Machine-learning estimates, not calculations

At the ML-predicted r²SCAN+rVV10 level, Ti3AlC(100) with a Pt2Si3(10-10) overlayer shows a work of interfacial separation of 2.8 J m⁻².
According to ML-predicted r²SCAN+rVV10, Ba2ZnBi2(110) with a CrO2(100) overlayer (remark: this method failed a lab check: work of separation) has a work of interfacial separation of 1.3 J m⁻².
At the ML-predicted r²SCAN+rVV10 level, Im-3 CoSb3(110) on I-42d ZnSnSb2(110) shows a work of interfacial separation of 1.4 J m⁻².
According to ML-predicted r²SCAN+rVV10, Fd-3m HfW2(110) on R-3m RbNdS2(10-14) (remark: this method failed a lab check: work of separation) has a work of interfacial separation of 1.6 J m⁻².